Output of a DFT surrogate for materials that may not exist (not calculations)

I1 La5 Si3 (P6$_{3}$/mcm, no. 193) by ML-r²SCAN+rVV10 → modulus of rigidity 32.3 GPa